ML-r2SCAN with HSE06 band edges predicts that the GaSb(100)–TiAl interface (remark: this method failed a lab check) has an electron barrier of 0.35 eV.
ML-r2SCAN with HSE06 band edges predicts that the Si(110)–Mo2S3 interface (remark: this method failed a lab check) has an electron barrier of 0.34 eV.